RbK₂Au₃P₂ in R3̄m, no. 166 | ML-r2SCAN + spin-orbit coupling | conduction-band spin splitting 0 meV
Sn(OH)F in C2/m, no. 12 | ML-DD-r2SCANH with spin-orbit coupling | DD-r2SCANH minimum direct gap minus fundamental gap 0.09 eV
Co2Ag in P-3m1 | ML-r2SCAN+rVV10 | maximum local moment m_max 2.0 Bohr magnetons
Ba₂Ca₇In₃₅Ge₃Pt₁₅ in Cmmm, no. 65 | ML-r2SCAN | bulk modulus B 74 GPa
Ba₂Ca₂As₂F in I4/mmm, no. 139 | ML-r2SCAN+rVV10 | lowest-energy plasmon 8 eV
Ga₁₃B₂ in Fmm2, no. 42 | ML-r2SCAN | cohesive energy including spin-orbit coupling 3.1 eV per atom
Ag2TeBr6 in R-3 | ML-HSE06 | estimated direct gap Eg,dir with spin-orbit coupling included 2.7 eV
La₃Te₃Au₁₀ in P4/nmm, no. 129 | ML-r2SCAN | D(EF) 0.27 per eV per atom
LiTl₃Cl₆ in P2₁/c, no. 14 | ML-r2SCAN+rVV10 | cohesive energy of the solid 2.9 eV per atom
Au₇Ru in C2/m, no. 12 | ML-r2SCAN | absorptive part of the interband relative permittivity at 3 eV 11
Y₆C₂OMo₃ in C2/m, no. 12 | ML-r2SCAN | perceptual lightness L* 73
Zr₆In₅Al in Immm, no. 71 | ML-r2SCAN | average imaginary part of the interband relative permittivity (800–2500 nm) 21